Predictions of a model fitted to DFT for materials that may not exist (not calculations):

Q: What does an ML model of the study of a defect (r2SCAN, against HSE06's band edges, with one trapped carrier's self-interaction removed) give for a Fe_Mg center in MgGeWN4 (space group R3) (remark: further charges may be stable)?
A: The energy of formation of the defect with the Fermi energy at the gap centre, in the growth limit that favours it is 0.8 eV.